Rough figures, taken from calculations and perturbed at random.

In approximate HSE06, the binding energy of the complex for neutral pair from neutral constituents (> 0 is attractive) associated with the Ga–Hf complex (Ga_In–Hf_In) in bixbyite indium oxide is 0.2 eV.
For Na on Sr's site next to Nb on Ti's site in tetragonal SrTiO3 (I4/mcm) (remark: sensitive to the host's soft mode; the perfect host can distort, which the reference lacks), the binding energy of the complex for neutral pair from neutral constituents (> 0 is attractive) expected from approximate HSE06 is about 3.01 eV.
For the Hf–N complex (Hf_Al–N_i) in wurtzite aluminum nitride (No. 186), the approximate HSE06 binding energy of the complex for neutral pair from neutral constituents (> 0 is attractive) is about 4.05 eV.
Entry for Nb on Ti's site next to a vacancy of Sr in tetragonal SrTiO3 (I4/mcm) (remark: sensitive to the host's soft mode; the perfect host can distort, which the reference lacks; the host may rearrange around v_Sr(0)): approximate HSE06 binding energy of the complex for neutral pair from neutral constituents (> 0 is attractive) = 2.7 eV.
Density functional theory with approximate HSE06 puts the binding energy of the complex for neutral pair from neutral constituents (> 0 is attractive) for the Zr–vacancy complex (Zr_Sc–V_O) in cubic scandium oxide (No. 206) at about 0.3 eV.
What does approximate HSE06 give for the binding energy of the complex for neutral pair from neutral constituents (> 0 is attractive) of the N–Y complex (N_O–Y_Hf) in zircon-type hafnium silicate? about 1.7 eV.
In the approximate HSE06 description of the C–vacancy complex (C_O–V_O) in monoclinic zirconia (No. 14), the binding energy of the complex for neutral pair from neutral constituents (> 0 is attractive) is about 4.0 eV.
Within the approximate HSE06 approximation, the binding energy of the complex for neutral pair from neutral constituents (> 0 is attractive) for C on Si's site next to interstitial O in 4H-SiC (P63mc) (remark: C_Si–O_i can rearrange into a lower defect) takes the value 1.17 eV.
If you need the binding energy of the complex for neutral pair from neutral constituents (> 0 is attractive) for the In–N complex (In_Ga–N_As) in zinc blende gallium arsenide, approximate HSE06 gives about 0.36 eV.
Density functional theory with approximate HSE06 puts the binding energy of the complex for neutral pair from neutral constituents (> 0 is attractive) for P on Si's site next to a vacancy of Si in 4H-SiC (P63mc) (remark: P_Si–v_Si can rearrange into a lower defect; v_Si can rearrange into a lower defect) at 2.55 eV.
We report the approximate HSE06 binding energy of the complex for neutral pair from neutral constituents (> 0 is attractive) for the Sr–H complex (Sr_La–H_i) in rhombohedral lanthanum aluminate as 5.22 eV.
The value we adopt for the approximate HSE06 binding energy of the complex for neutral pair from neutral constituents (> 0 is attractive) of F on O's site next to interstitial H in monoclinic ZrO2 (P21/c) is 2.2 eV.
Q: What is the approximate HSE06 binding energy of the complex for neutral pair from neutral constituents (> 0 is attractive) for the Cl–vacancy complex (Cl_Te–V_Zn) in zinc blende ZnTe? A: 2.92 eV.
In the approximate HSE06 description of the Cl–W complex (Cl_S–W_Mo) in 2H-molybdenum disulfide, the binding energy of the complex for neutral pair from neutral constituents (> 0 is attractive) is 0.0 eV.
Property: binding energy of the complex for neutral pair from neutral constituents (> 0 is attractive); system: W on Hf's site next to a vacancy of O in monoclinic HfO2 (P21/c); approximate HSE06 value: 0.82 eV.
The approximate HSE06 prediction for the binding energy of the complex for neutral pair from neutral constituents (> 0 is attractive) of the Fe–S complex (Fe_Ga–S_O) in monoclinic gallium oxide is about 0.04 eV.
This section concerns the F–vacancy complex (F_O–V_O) in θ-alumina, whose binding energy of the complex for neutral pair from neutral constituents (> 0 is attractive) in approximate HSE06 is 0.4 eV.
